Estimates, from a fitted model

ML-estimated Debye temperature θ_D [K]:
YGe$_{0.96}$Sn$_{0.04}$Au is 287
Ti$_{0.06}$Mn$_{2.94}$P is 434
Cu$_{9}$EuNi$_{2}$ is 308
LuSn$_{6}$Ti$_{6}$ is 354
LaTa$_{3}$Pd is 207
IrMn$_{3}$O$_{2}$ is 376
FeV(AsO$_{4}$)$_{2}$ is 415
Ta0.9Al0.1 is 265